Q: What does ML-DFT (r2SCAN) give for Eu10Zn6F (I-42m)?
A: The interband ε2 (0.5 eV) is 70.

Q: What does ML-DFT (r2SCAN) give for V6InAl (R-3m)?
A: The resistivity times mean free path is 35.3 ×10⁻¹⁶ Ω m².

Q: What does ML-DFT (r2SCAN) give for Cr2Co3N (P-6m2)?
A: The size of the spin polarisation at Fermi level is 18.3 %.

Q: What does ML-r2SCAN+rVV10 give for Rb3LiPaIn2HgBr10 (C2)?
A: The bulk over shear modulus is 2.42.

Q: What does ML-DFT (r2SCAN) give for CaZr3B2N2O7 (Cm)?
A: The estimated gap slope with log volume is 0.19 eV.

Task: estimate the ML-DFT (r2SCAN) result for MnPd4 (I4/m).
Answer: colour CIELAB (L*) 83.3

Task: estimate the ML-r2SCAN+rVV10 result for TlInP2Se6 (P-1).
Answer: hole density of states mass 2.53 m_e

Task: estimate the ML-r2SCAN+rVV10 with HSE06 band edges result for La on Ca's site in Ca2BiF (P21/c) (in the growth that favours it most) (remark: further charges may be stable).
Answer: formation energy with Fermi level at valence band top (charge +1) -0.52 eV

Q: What does ML-DFT (r2SCAN) give for Mn6PtGe (Pm-3)?
A: The mean sound speed is 3.02 km/s.

Q: What does ML-DFT (r2SCAN) give for a neutral Ti-site vacancy (VTi) in Cu2MnAl-type Ti2FeGa?
A: The change of the net moment by a vacancy is 1.235 μB.

Task: estimate the ML-r2SCAN+rVV10, against HSE06's band edges result for substitutional Li on the Mg site (LiMg) in ordered Mg0.5Zn0.5Te (P-4m2).
Answer: defect's deepest level, from the nearer band edge 0.361 eV

Q: What does ML-DFT (r2SCAN) give for Sr5(AsO4)3Cl apatite?
A: The vibrational free energy (1000 K) is -269 meV/atom.

Task: estimate the ML-DD-RSH-CAM result for N on S's site in CoAsS4 (I222) (remark: further charges may be stable).
Answer: transition level below conduction band (0/-1) 1.04 eV

Task: estimate the ML-DFT (r2SCAN) result for MgCoNi (Cmcm).
Answer: resistivity times mean free path along worst axis 14.5 ×10⁻¹⁶ Ω m²

Q: What does ML-r2SCAN+rVV10 shifted to the HSE06 gap give for ordered CsCd0.5Hg0.5BiTe3 (P2)?
A: The direct absorption at 589 nm is 11.7 per μm.

Task: estimate the ML-DFT (r2SCAN) result for the CsTaF6 (11-26) surface (R-3).
Answer: filled surface states above valence top 0.270 eV

Q: What does ML-DFT (r2SCAN) give for Dy3Al2Zn2PdPt3 (Fddd)?
A: The cohesive energy with spin-orbit coupling is 4.82 eV/atom.

Task: estimate the ML-DFT (r2SCAN) result for Ca7Ti7Al7ZnAu15 (I-4m2).
Answer: absorption of a small sphere in water (400 to 700 nm) 19.1 μm²/μm³

Task: estimate the ML-DFT (r2SCAN) result for YPdAgSn2 (P4/nmm).
Answer: width of hyperbolic range 0.000 eV

Task: estimate the ML-DFT (r2SCAN) result for Sr2Rh6ZrB (R-3m).
Answer: elastic constant (C11) 226 GPa

Task: estimate the ML-r2SCAN+U result for Bi2FeTa3O12 (Pc).
Answer: net magnetic moment 0.000 μB/atom

Task: estimate the ML-DFT (r2SCAN) result for Ta3Ga3Al (C2/m).
Answer: density 11.5 g/cm³

Task: estimate the ML-r2SCAN+U result for Ca2FeCoO6 (P21/c) (at 300 K).
Answer: four phonon percent of heat carrying phonons scattering 7.3

Task: estimate the ML-r2SCAN+rVV10 result for PdGeSe3 (C2/m).
Answer: hydrostatic bulk modulus 21 GPa